Estimates for ideal, clean interfaces

With ML-r²SCAN+rVV10, we obtain for TaN(10$\bar{1}$1) [P$\bar{6}$m2] on top of Ni(100) a work per unit area to separate the interface into two free surfaces of 4.58 J m-2.
Calculations on FeRh(100) on top of Cu$_2$ZnSnS$_4$(100) with ML-r²SCAN+rVV10 (remark: this method failed a lab check: work of separation) yield a work per unit area to separate the interface into two free surfaces of 2.51 J m-2.
Calculations on Ca(111) bonded to MgTiO$_3$(10$\bar{1}$4) with ML-r²SCAN+rVV10 (remark: this method failed a lab check: a work of adhesion's change between two substrates) yield a reversible work per unit area to separate the interface into two free surfaces of 1.32 J m-2.
With ML-r²SCAN+rVV10, we obtain for TbHg(100) on top of Cu$_3$Sn(100) a work per unit area to separate the interface into two free surfaces of 2.5 J m-2.
With ML-r²SCAN+rVV10, we obtain for C2/m CuAl(001) on P4mm PbTiO3(100) (remark: this method failed a lab check: work of separation) a work per unit area to separate the interface into two free surfaces of 2.17 J m-2.
With ML-r²SCAN+rVV10, we obtain for tetragonal HfO$_2$(100) on top of Ba$_2$BiSbO$_6$(11$\bar{2}$0) a work per unit area to separate the interface into two free surfaces of 2.07 J m-2.
Calculations on Fd-3m HfMo2(111) on I4/mcm V5Si3(101) with ML-r²SCAN+rVV10 yield a work per unit area to separate the interface into two free surfaces of 5.38 J m-2.
With ML-r²SCAN+rVV10, we obtain for Be(0001) bonded to MgB-terminated MgB$_2$(10$\bar{1}$4) (remark: this method has passed no lab check, and failed one on pairs that react) a reversible work per unit area to separate the interface into two free surfaces of 2.41 J m-2.
Calculations on Pnma CoB(001) on P6/mmm YCu5(10-10) with ML-r²SCAN+rVV10 yield a work per unit area to separate the interface into two free surfaces of 3.85 J m-2.
With ML-r²SCAN+rVV10, we obtain for P-3m1 SiTe2(01-11) on P3121 Te(10-10) (remark: this method failed a lab check: work of separation) a work per unit area to separate the interface into two free surfaces of 0.22 J m-2.
Calculations on Cu(110) on top of NbC(100) with ML-r²SCAN+rVV10 yield a work per unit area to separate the interface into two free surfaces of 2.24 J m-2.
Calculations on AlB2-type YSi$_2$(11$\bar{2}$0) on top of ScSb(100) with ML-r²SCAN+rVV10 yield a work per unit area to separate the interface into two free surfaces of 1.08 J m-2.
With ML-r²SCAN+rVV10, we obtain for Cu$_3$Sn(021) on top of AgInS$_2$(110) (remark: this method failed a lab check: work of separation) a work per unit area to separate the interface into two free surfaces of 1.19 J m-2.
With ML-r²SCAN+rVV10, we obtain for Ta$_2$GaC(0001) on top of CaWO$_4$(101) (remark: this method failed a lab check: work of separation) a work per unit area to separate the interface into two free surfaces of 1.05 J m-2.
With ML-r²SCAN+rVV10, we obtain for Au(001) on NiSi(210) (MnP structure) (remark: this method has passed no lab check, and failed one on pairs that react) a reversible work per unit area to separate the interface into two free surfaces of 2.69 J m-2.
With ML-r²SCAN+rVV10, we obtain for CaCrO$_4$(100) on top of KPrO$_2$(0001) a work per unit area to separate the interface into two free surfaces of 0.71 J m-2.
With ML-r²SCAN+rVV10, we obtain for Pm-3m LaCd(110) on I4/mmm Ba2PbO4(110) (remark: this method failed a lab check: work of separation) a work per unit area to separate the interface into two free surfaces of 3.36 J m-2.
With ML-r²SCAN+rVV10, we obtain for Ta$_2$N(0001) on top of AlF$_3$(0001) (remark: this method failed a lab check: work of separation) a work per unit area to separate the interface into two free surfaces of 1.52 J m-2.
With ML-r²SCAN+rVV10, we obtain for InTe(100) on top of Pt(100) a work per unit area to separate the interface into two free surfaces of 2.45 J m-2.
Calculations on HoTl(110) on top of Pd$_7$Se$_2$(10$\bar{1}$) with ML-r²SCAN+rVV10 yield a work per unit area to separate the interface into two free surfaces of 3.13 J m-2.
Calculations on Fddd TiSi2(010) on Fm-3m Al(100) with ML-r²SCAN+rVV10 yield a work per unit area to separate the interface into two free surfaces of 2.4 J m-2.
Calculations on cubic CdSe(100) on top of CsAu(100) with ML-r²SCAN+rVV10 yield a work per unit area to separate the interface into two free surfaces of 1.24 J m-2.
With ML-r²SCAN+rVV10, we obtain for K(110) bonded to graphite-structured C(0001) (remark: this method failed its lab check) a reversible work per unit area to separate the interface into two free surfaces of 0.49 J m-2.
With ML-r²SCAN+rVV10, we obtain for In(101) bonded to O-terminated PtCoO$_2$(0001) (remark: this method has passed no lab check, and failed one on pairs that react) a reversible work per unit area to separate the interface into two free surfaces of 2.79 J m-2.